Estimated by a model fitted to DFT

Formula, Functional, Remark, Separation work [J m⁻²]
CrB-type tantalum monoboride (010)/orthorhombic nickel monosilicide (001) interface, surrogate r2SCAN+rVV10, -, 4.5
orthorhombic chromium monoboride (010)/tin selenide (100) (Pnma) interface, surrogate r2SCAN+rVV10, this method failed a lab check: work of separation, 2.1
tetragonal Hf₂Ge (101)/scheelite-type SrZnF₄ (101) interface, surrogate r2SCAN+rVV10, this method failed a lab check: work of separation, 1.8
orthorhombic titanium digermanide (010)/cubic TbHg (111) interface, surrogate r2SCAN+rVV10, -, 2.7